Formula & Space group & Case & Functional & Remark & Ionization potential [eV] \\
\hline
DyAsSe3 & P-31c & (0001) surface & ML-r2SCAN+rVV10 & 4f levels left out & 6.09 \\
PrYAl2O6(10-14) surface & No. 155 & - & ML-r2SCAN & 4f levels left out & 6.61 \\
Rb4KBr5(1 5 0) surface & No. 71 & - & ML-r2SCAN+rVV10 & - & 5.97 \\
BaMgTe2 & Pa-3 & (100) surface & ML-r2SCAN+rVV10 & - & 5.29 \\
LaY3Te6(3 0 -1) surface & No. 11 & - & ML-r2SCAN+rVV10 & - & 5.43 \\
K4Bi2Te7(0001) surface & No. 166 & - & ML-r2SCAN+rVV10 & - & 4.78 \\
C10H21NO7(1 0 -2) surface & No. 4 & - & ML-r2SCAN & - & 5.73 \\
Y3HoS6 & Cmc21 & (110) surface & ML-r2SCAN & 4f levels left out & 5.87 \\